# Predictions of a model fitted to DFT for materials that may not exist (not simulated directly)

* Ta3Nb2W3 (space group Immm, no. 71): ML-DFT-r2SCAN plasma frequency 6.76 eV
* Hf4PdAu (space group P4/mmm, no. 123): ML-DFT-r2SCAN plasma frequency 3.85 eV
* Zr5NiSn3 (space group P63/mcm, no. 193): ML-DFT-r2SCAN plasma frequency 2.87 eV
* HfZr4Sn (space group C2/m, no. 12): ML-DFT-r2SCAN plasma frequency 2.83 eV
* Bi3PdPt3SeI4 (space group P31m): ML-r2SCAN+rVV10 plasma frequency 2.44 eV
* Mg2Be2GaNi16 (space group Pnnn, no. 48): ML-r2SCAN, from the Fermi surface mean plasma frequency 3.89 eV
* Sr2Li9Cu3As4 (space group P3m1, no. 156): ML-DFT-r2SCAN plasma frequency 1.90 eV
* CoPtAsO6 (space group P-31c): ML-r2SCAN+U plasma frequency 1.38 eV